Surrogate-model predictions

When the Sn_Si-Zn_C complex in 4H-SiC (P63mc) is calculated with estimated HSE06, the binding energy (positive if they attract) (Sn_Si(0) + Zn_C(+2) → Sn_Si–Zn_C(+2)) is 0.3 eV.
When a nearest-neighbor pair of In at a Ge site and C at an O site in quartz-type GeO2 is calculated with estimated HSE06 (remark: shallow levels aren't counted), the energy of the +4/+3 transition below the conduction band bottom is 4.39 eV.
When substitutional Y on the W site in the first coordination shell of interstitial Cl in 2H-WS2 (P63/mmc) is calculated with estimated HSE06, the binding energy of the -1 complex is 1.63 eV.
When Te migration by the interstitial mechanism in LiTaO3 (R3c) (rhombohedral, charge 0) is calculated with ML-r2SCAN, the energy barrier for diffusion (excluding formation) is 0.88 eV.
We ran surrogate HSE06 on the F_O-Mg_Zr complex in zircon (ZrSiO4) and found that its neutral-state association energy is 5.68 eV.
We ran ML-HSE06 on the first-neighbour pair formed by a single Be interstitial and a single Mo atom replacing Ga in wurtzite GaN (P63mc) (remark: shallow levels aren't counted) and found that its transition level above valence band (+1/0) is 3.13 eV.
We ran estimated HSE06 on the first-neighbour pair formed by interstitial Ni and interstitial Li in monoclinic HfO2 (remark: shallow levels aren't counted) and found that its ε(+2/+1) referenced to the valence band edge is 2.98 eV.
We ran ML-HSE06 on the V_Al-Na_i pair in wurtzite AlN (remark: shallow levels aren't counted) and found that its distance of the 0/-1 level below the conduction band is 3.92 eV.